- barium zincate in P3m1, No. 156: ML-DFT (r2SCAN) ε_s 14.9
- CuWO4 in I41/a: ML-PBEsol+U ε_s 17.3
- C₆Te₂F₁₂ in I4₁/amd, No. 141: ML-DFT (r2SCAN) ε_s 4.36
- Li8TiP4 in P42mc: ML-r²SCAN and r²SCAN+rVV10 ε_s 12.9
- BaZn4S5 in P213: ML-DFT (r2SCAN) ε_s 12.0
- GdLu₇Ga₁₂O₃₀ in Ima2, No. 46: ML-DFT (r2SCAN) ε_s 13.4
- Zn2MnSe3 in Cmc21: ML-HSEsol ε_s 8.6
- BaSc2Se4 in Pnma: ML-r²SCAN and r²SCAN+rVV10 ε_s 17.1
- In₂P₂S₆ in Pc, No. 7: ML-r²SCAN and r²SCAN+rVV10 ε_s 19.7
- Fr₃Mg₃I₂Cl₇ in I4/mmm, No. 139: ML-r²SCAN+rVV10 ε_s 7.4
- Y₂GaSbO₇ in Imma, No. 74: ML-DFT (r2SCAN) ε_s 19.1
- Cs3KNa4Li4As4 in P-1: ML-DFT (r2SCAN) ε_s 13.8
- CeMg₂NbF₁₂ in P-1, No. 2: ML-r²SCAN+U and HSE06 ε_s 6.8
- RbNaCaI₃Br in Pnma, No. 62: ML-DFT (r2SCAN) ε_s 6.8
- cadmium metatantalate in Pnma, No. 62: ML-r²SCANh ε_s 63.2
- CsGdPtO3 in C2/m: ML-r²SCAN and HSE06 ε_s 12.6
- BaBeGeSe4 in Ama2: ML-r²SCAN and r²SCAN+rVV10 ε_s 8.9
- Ag₂BeO₂ in I4/mmm, No. 139: ML-DFT (r2SCAN) ε_s 9.5
- beryllium silicate in Pnma, No. 62: ML-PBE0 ε_s 5.79
- LiYO2 in Pnma: ML-r²SCAN and HSE06 ε_s 13.6
- Tl13I17 in C2: ML-r²SCAN+D4 ε_s 19.9
- aluminum vanadate in P3₁21, No. 152: ML-DFT (r2SCAN) ε_s 5.28
- dichromium pentoxide in C2/m, No. 12: ML-r²SCAN and PBEsol+U ε_s 9.6
- NiP₂O₄ in P4₂/mbc, No. 135: ML-r²SCAN+U and HSE06 ε_s 6.31